amorphous B35Si34Ba25Sr6 oxide by ML-r²SCAN (remark: a learned potential made the glass) → ε(0) 7.8